At the ML-r2SCAN level, a (102̄) slab of monoclinic CuHo₈Li₇O₁₆ (space group Pm, No. 6) (remark: 4f levels left out) shows an ionization potential of 3.9 eV.